# Approximate values from a learned model for materials that may not exist

With ML-r2SCAN+U+rVV10, we obtain for NiCrO4(12-1) (P2/c) a surface energy of 0.99 J/m^2.
Calculations on YZrB4(10-13) (P6/mmm) with ML-DFT-r2SCAN yield a surface energy of 2.60 J/m^2.
With ML-DFT-r2SCAN, we obtain for Ca2HfTiO6(0001) (R3m) a surface energy of 1.21 J/m^2.
Calculations on YHo8Lu7Fe16(001) (Pmmm) with ML-DFT-r2SCAN yield a surface energy of 1.09 J/m^2.